ML-r2SCAN meta-GGA gives rhombohedral TiNaF in R-3m a magnetization M of 0.00 μB per atom.
ML-r2SCAN meta-GGA gives orthorhombic TaTi5Al3Pd13 in Pbam a magnetization M of 0.00 μB per atom.
ML-r2SCAN meta-GGA predicts that tetragonal KCuTl2S4 in I-42m has a magnetization M of 0.00 μB per atom.
ML-r2SCAN+rVV10 predicts that RbCaI3 in R-3 has a magnetization M of 0.00 μB per atom.
ML-r2SCAN+U gives trigonal MgAg6P4O18 in P3 a magnetization M of 0.00 μB per atom.
ML-r2SCAN meta-GGA gives rhombohedral Si5O(VO4)6 in R-3 a magnetization M of 0.00 μB per atom.
ML-optB86b-vdW gives rhombohedral AlSiS3 in R-3 a magnetization M of 0.00 μB per atom.
ML-r2SCAN+rVV10 gives rhombohedral BiSb2Te4 in R-3m a magnetization M of 0.00 μB per atom.
ML-HSE06 hybrid DFT predicts that YCdGaPb3Se7 in P63 has a magnetization M of 0.00 μB per atom.
ML-r2SCAN meta-GGA predicts that monoclinic CdCuGeTeSe4 in Cm has a magnetization M of 0.00 μB per atom.
ML-r2SCAN+rVV10 gives orthorhombic Pb3Se2O in Pmmn a magnetization M of 0.00 μB per atom.
ML-r2SCAN+U predicts that SrCuF4 in I4/mcm has a magnetization M of 0.00 μB per atom.
ML-r2SCAN meta-GGA predicts that trigonal Sc3Cu2Ni21Pt14 in P-3m1 has a magnetization M of 0.38 μB per atom.
ML-r2SCANh gives cubic Sc12PdO20 in I23 a magnetization M of 0.00 μB per atom.
ML-r2SCAN meta-GGA gives monoclinic Ba2YTi2Ga5O10 in Cm a magnetization M of 0.00 μB per atom.
ML-r2SCAN meta-GGA predicts that Y2Ni5Si3 in Ibam has a magnetization M of 0.00 μB per atom.